# Neural-network predictions for real and hypothetical materials

We ran ML-r2SCAN on Pb2PoSe2Sr (#225) and found that its bulk modulus K is 43.5 GPa.
When the Pb0.5Sr0.5TiO3/YLuO3 interface, pseudomorphic on PbTiO3(001) is calculated with an ML model of a dielectric-dependent hybrid + SOC (remark: this method failed a lab check), the valence-band offset (Sr0.5Pb0.5TiO3 minus YLuO3) is 0.57 eV.
When CsO8Ta3 (#4) is calculated with ML-r2SCAN, the isotropic average of the lattice thermal conductivity tensor at 300 K without isotopic disorder (phonon Boltzmann equation, r2SCAN meta-GGA) is 1.88 W/(m·K).
When the (0001) GeIn6Se10 surface (#166) (from the bulk band edges) is calculated with ML-r2SCAN+rVV10, the valence band maximum below the vacuum level is 5.88 eV.
When Ag2O5W (#58) is calculated with ML-r2SCAN, the estimated VBM–CBM gap is 0.19 eV.
We ran ML-r2SCAN+rVV10 on bilayer Na2Zr(OH)6 (remark: this method failed a lab check) and found that its ideal work of separation is 0.453 J m-2.
We ran ML-r2SCAN on the (131) surface of Zr2SnC2 (C2/c) and found that its surface energy is 1.28 J m-2.
When AlP (110) deposited on t-ZrO2 (100) is calculated with ML-r2SCAN+rVV10 (remark: this method failed a lab check), the work of separation W_sep is 1.65 J m-2.
When the (10-10) surface of La3N2S (P-3m1) is calculated with ML-r2SCAN, the vacuum work function is 2.44 eV.
We ran ML-r2SCAN on the (103) surface of SrPt3Ga4 (P4/mmm) and found that its vacuum work function is 3.90 eV.
When Ag2HgSiTeS3 (Cm) is calculated with ML-G0W0 with spin-orbit coupling, the estimated VBM–CBM gap is 1.14 eV.
When ordered Ba1.5Sr1.5S2O (#44) is calculated with ML-r2SCAN+rVV10, the electron band mass is 0.53 m_e.
We ran ML-r2SCAN+rVV10 with HSE06 band edges on Cr2AlC (10-10)/BeS (111)A, coincidence cell 3 (remark: this method failed a lab check) and found that its Schottky barrier Φn is 1.66 eV.
When As6Ba9O25 (#1) is calculated with ML-r2SCAN+rVV10, the ΔEf is -2.51 eV per atom.
When BiTi in contact with a-HfSiO4, with 4.5 O/nm² at the interface is calculated with ML-r2SCAN (remark: a learned potential made the glass; this method failed a lab check), the Φm,eff is 4.32 eV.
We ran ML-r2SCAN+rVV10 on a neutral vacant Hg site in Hg8In3K3 (#71) (in the mercury-rich limit) and found that its E_form is 0.42 eV.